Within ML-r²SCAN, Sr2TiSiO6 in P21/c is found to have an isotopically pure average lattice thermal conductivity at room temperature (r2SCAN, BTE) of 5.1 W/mK.
ZrMo2 on InAs(001) was studied in ML-r2SCAN with HSE06 band edges (remark: this method failed a lab check), where its φ$_{Bn}$ equals -0.42 eV.